monoclinic Sb$_{2}$Al$_{3}$Sn$_{4}$ in P2$_{1}$/c was studied in ML-DFT-r2SCAN, where its average volume per atom equals 28.5 A^3/atom.

Within ML-r²SCAN+U shifted to the HSE06 gap, monoclinic MnCuLi$_{2}$F$_{8}$ in C2/m is found to have a birefringence (λ = 589 nm) of 0.112.